monoclinic yttrium niobate (YNbO4) (C2/c), hydrogen-on-oxygen substitution (H(O)) by an ML model of the study of a defect (r²SCAN, against HSE06's band edges) (remark: further charges may be stable) => mid-gap defect formation energy in the most favourable chemical-potential limit 0.29 eV
CaS(100) [Fm-3m] on a ZrO2(110) [Pca21] substrate by ML-r²SCAN+rVV10 with HSE06 band edges => valence band offset (CaS relative to ZrO2) 1.86 eV
cubic InMo5N6 (001) surface (Fm-3m) by ML-DFT (r2SCAN) => electron work function 3.94 eV
rhombohedral TaW3 (R-3m), neutral tungsten vacancy (V(W)), W-rich chemical potentials by ML-DFT (r2SCAN) => formation energy 4.07 eV
Td-WTe2/1L-BiOI junction by ML-r²SCAN+rVV10 => Wad (unrelaxed) 0.21 J/m2
glassy Se46Te35Sb19 by ML-r²SCAN+rVV10 (remark: a learned potential made the glass) => E 18.7 GPa
glassy Si41Se31Sb15Te13 by an ML model of a learned potential => mass density ρm 4.01 g/cm³
AgZnGa2 (Pmna) by ML-DFT (r2SCAN) => ρ(300 K) 11.4 μΩ-cm
glassy Si0.6Ta0.4O1.86N0.23 by ML-DFT (r2SCAN) (remark: a learned potential made the glass) => predicted Eg (with band tails) 3.01 eV
SiGe(110) [F-43m]/BaZnOS(010) [Cmcm] junction by ML-r²SCAN+rVV10 (remark: this method failed a lab check) => work of interfacial separation 0.83 J/m2
monoclinic CoMnAsO6 (C2/c) by ML-r²SCAN+U (remark: without LO-TO splitting) => highest optical phonon frequency at Γ 720 cm-1
monoclinic CsSr2Cu2O4 (Cc) by ML-hybrid DFT (HSE06) => predicted band-gap energy 2.39 eV
rhombohedral gadolinium scandate (GdScO3) (R-3), scandium interstitial (Sc(i)) by ML-DD-RSH-CAM (remark: further charges may be stable) => E(0/-1) - E_VBM 6.56 eV
NdTe(100) [Fm-3m]/ScAlCO(01-12) [R-3m] by ML-r²SCAN+rVV10 with HSE06 band edges (remark: this method failed a lab check; 4f levels left out) => ΦBn 0.39 eV
monoclinic K2Sc2ZrSe6 (C2/m) by ML-hybrid DFT (HSE06) => predicted band-gap energy 1.91 eV
SrBi2Ta2O9(100) [Cmc21]/Ca2Ge(100) [Pnma] junction by ML-r²SCAN+rVV10 (remark: this method failed a lab check) => work of interfacial separation 2.26 J/m2
Sc3Cu (Pm-3n) by ML-DFT (r2SCAN) => formation enthalpy -0.04 eV per atom
LaScO3 (P63/mmc) by ML-r²SCAN, without spin-orbit coupling, over all directions => effective mass of electrons 0.99 m0
amorphous Ge18Si9S73 by an ML model of a learned potential => mass density ρm 2.05 g/cm³
P-6m2 MoP(10-11) on Pnma SrY2O4(100) by ML-r²SCAN+rVV10 (remark: this method failed a lab check) => work of interfacial separation 1.07 J/m2
CaGaTiN3 (Cc) by ML-r²SCAN+rVV10, quasi-harmonic to first order => mean linear thermal expansion coefficient at 300 K from r2SCAN 5.0 ppm/°C
monoclinic AgUS3 (C2/m), neutral sulfur vacancy (V(S)), S-rich chemical potentials by ML-r²SCAN+rVV10 => formation energy 1.57 eV
Hf5Ge3(10-10) [P63/mcm]/Sb2TeSe2(0001) [R3m] by ML-r²SCAN+rVV10 with HSE06 band edges (remark: this method failed a lab check) => ΦBn -0.08 eV
amorphous Ti46Cu19Co18Si17 oxide by ML-r²SCAN+rVV10 (remark: a learned potential made the glass) => E 96 GPa